Estimates, from a fitted model

# ML-estimated C_11 [GPa]; ML-estimated coefficient of thermal expansion [10⁻⁶/K]; ML-estimated formation enthalpy per atom [eV/at.]; ML-estimated highest zone-centre phonon frequency [cm⁻¹]; ML-estimated volume per atom [Å³]
DyTi0.69Nb0.31O3 | 299, 9, -3.51, 689, 11.9
Ba7Br12Cl2 | 51, 32, -2.68, 149, 33
CrAlGe2 | 178, 14, -0.11, 363, 15.6
NaSnBr3 | 22.6, 33, -1.21, 173, 32
Ag0.99Au0.01 | 126, 19, 0.00, 171, 17.1
Ho3Nb5Cr3Ni6B12 | 371, 8, -0.58, 718, 11.5
AsCa3 | 59, 21, -0.81, 208, 31
NdNi4Cd | 173, 13, -0.31, 281, 15.0
Te4As3 | 78, 18, -0.06, 196, 28
Fe1.46Ti0.54O3 | 296, 10, -2.16, 719, 10.6
Li2.73Ni3.27 | 109, 21, -0.04, 425, 12.2
Cs1.99Rb0.01NaBiCl6 | 35.7, 32, -1.78, 262, 32
CsKO (space group P4/nmm) | 54, 29, -1.27, 297, 26
CaLiBr3 | 40.0, 35, -2.16, 255, 27
Zr0.9Sc0.1O1.9709 | 366, 8, -3.79, 745, 11.5
Tm2Al4CoGe2 | 175, 12, -0.67, 365, 18.1
TiPt2Pb | 176, 14, -0.60, 176, 17.3
CaTlF3 | 94, 21, -3.18, 403, 17.3
cubic CeMn2 (space group Fd-3m) | 97, 13, -0.13, 265, 18.1
SiPbNi | 154, 15, -0.14, 318, 17.4
Ta0.65W0.35 | 342, 6.1, -0.06, 195, 17.2
SiSr2Y4 | 60, 14, -0.32, 232, 34
Ca1.36Mn0.64C2O6 | 158, 14, -2.26, 1470, 11.4
In0.62Sc0.38N | 245, 6.2, -0.82, 632, 14.1